Estimates for ideal, clean interfaces

compound  theory  work of separation [J/m²]
cubic HfW2(100)/cubic PdCu3(110)  estimated r2SCAN+rVV10  4.5